Estimates for ideal, clean interfaces

ML-estimated r2SCAN+rVV10 run on Pm-3m ThRh3(111) on P4/mmm TiAl(101) finished: work of separation = 4.37 J m-2